Surrogate-model predictions

estimated r2SCAN+rVV10 run on Pm-3m NiAl(110) on Fm-3m ScS(100) finished: W_sep = 1.5 J/m2
estimated r2SCAN+rVV10 run on Fm-3m Yb(111) on P4/mmm MnAl(001) finished: W_sep = 2.3 J/m2
estimated r2SCAN+rVV10 run on tetragonal La2BiO2 (103)/cubic TiN (100) interface finished: W_sep = 1.1 J/m2
estimated r2SCAN+rVV10 run on tetragonal SmSF (001)/tetragonal CaZnF4 (001) interface finished: W_sep = 1.1 J/m2
estimated r2SCAN+rVV10 run on cubic BAs (110)/trigonal MgBr2 (0001) interface finished: W_sep = 0.2 J/m2
estimated r2SCAN+rVV10 run on trigonal SrZn2P2 (0001)/rhombohedral RbHoS2 (0001) interface finished: W_sep = 0.2 J/m2
estimated r2SCAN+rVV10 run on P63/mcm Zr5Si3(10-10) on Immm CsS(011) (remark: this method failed a lab check: work of separation) finished: W_sep = 1.9 J/m2
estimated r2SCAN+rVV10 run on rhombohedral Ni3Se2 (01-12)/rhombohedral B6As (01-12) interface (remark: this method failed a lab check: work of separation) finished: W_sep = 1.7 J/m2
estimated r2SCAN+rVV10 run on cubic NiMnSb (100)/rhombohedral KNdS2 (0001) interface (remark: this method failed a lab check: work of separation) finished: W_sep = 0.4 J/m2
estimated r2SCAN+rVV10 run on orthorhombic ScSi (010)/monoclinic CaGa4O7 (110) interface (remark: this method failed a lab check: work of separation) finished: W_sep = 2.3 J/m2
estimated r2SCAN+rVV10 run on cubic ZnSe (110)/tetragonal ZnCN2 (110) interface finished: W_sep = 0.5 J/m2
estimated r2SCAN+rVV10 run on Y (0001) in contact with Ti-terminated Ti2SC (0001) (211 MAX type) (remark: this method has passed no lab check, and failed one on pairs that react) finished: W_sep = 2.9 J/m2
estimated r2SCAN+rVV10 run on hexagonal Re (0001)/tetragonal MoO2 (101) interface finished: W_sep = 3.2 J/m2
estimated r2SCAN+rVV10 run on hexagonal Cd (0001)/orthorhombic OsP2 (010) interface (remark: this method failed a lab check: work of separation) finished: W_sep = 1.3 J/m2
estimated r2SCAN+rVV10 run on tetragonal IrO2 (100)/hexagonal BN (0001) interface (remark: this method failed a lab check: work of separation) finished: W_sep = 0.4 J/m2
estimated r2SCAN+rVV10 run on cubic PdSb2 (100)/cubic TaC (100) interface finished: W_sep = 1.2 J/m2
estimated r2SCAN+rVV10 run on cubic ThN (100)/trigonal Ti3O (0001) interface finished: W_sep = 2.7 J/m2
estimated r2SCAN+rVV10 run on orthorhombic Ti3B4 (001)/monoclinic InTaO4 (010) interface (remark: this method failed a lab check: work of separation) finished: W_sep = 2.8 J/m2
estimated r2SCAN+rVV10 run on Be (0001) in contact with SnO2 (100) (rutile type) (remark: this method failed a lab check: a work of adhesion's change between two substrates) finished: W_sep = 3.1 J/m2
estimated r2SCAN+rVV10 run on Ni (001) in contact with MgAl2O4 (001) (spinel type) (remark: this method failed a lab check: a work of adhesion's change between two substrates) finished: W_sep = 1.2 J/m2
estimated r2SCAN+rVV10 run on Pm-3m PrHg(110) on Fd-3m Ge(111) (remark: this method failed a lab check: work of separation) finished: W_sep = 1.9 J/m2
estimated r2SCAN+rVV10 run on cubic Na (110)/hexagonal MnSb (10-10) interface finished: W_sep = 1.3 J/m2
estimated r2SCAN+rVV10 run on tetragonal Nb4O5 (100)/tetragonal CuGaTe2 (110) interface (remark: this method failed a lab check: work of separation) finished: W_sep = 1.8 J/m2
estimated r2SCAN+rVV10 run on cubic MgPd (110)/rhombohedral Sr2NI (10-14) interface (remark: this method failed a lab check: work of separation) finished: W_sep = 1 J/m2
estimated r2SCAN+rVV10 run on In (101) in contact with O-terminated PdCoO2 (0001) (delafossite type) (remark: this method has passed no lab check, and failed one on pairs that react) finished: W_sep = 2.8 J/m2
estimated r2SCAN+rVV10 run on orthorhombic ZrSi2 (010)/cubic YPd3 (100) interface finished: W_sep = 4.3 J/m2
estimated r2SCAN+rVV10 run on hexagonal ZrTe (10-11)/tetragonal Sn (100) interface finished: W_sep = 1.8 J/m2
estimated r2SCAN+rVV10 run on Cr(110) on BaO-ended BaTiO3(001) (cubic perovskite structure) (remark: this method failed a lab check: a work of adhesion's change between two substrates) finished: W_sep = 0.9 J/m2
estimated r2SCAN+rVV10 run on Pm-3m CoAl(100) on P42/mnm RuO2(110) finished: W_sep = 3.7 J/m2
estimated r2SCAN+rVV10 run on tetragonal Nb5Si3 (101)/tetragonal RbAgO (101) interface (remark: this method failed a lab check: work of separation) finished: W_sep = 2.1 J/m2
estimated r2SCAN+rVV10 run on hexagonal Ni3N (0001)/tetragonal In (001) interface finished: W_sep = 2.8 J/m2
estimated r2SCAN+rVV10 run on orthorhombic MgB4 (101)/cubic BP (110) interface finished: W_sep = 2.2 J/m2